Machine-learning estimates (not simulated directly):

With ML-r2SCAN and HSE06, we obtain for BeZnHg₂Te₄ [Pca2₁] an εs of 13.5.